Surrogate-model predictions

compound & method & remark & work of separation per unit area [J/m2] \\
\hline
Nb4AlC3 (0001) (P63/mmc) on a TiGe2 (111) (Fddd) substrate & ML-estimated r2SCAN+rVV10 & - & 3.57 \\
Cu3Al (100) (Pmmn) on a MoTe2 (0001) (P63/mmc) substrate & ML-estimated r2SCAN+rVV10 & this method failed a lab check: work of separation & 0.82 \\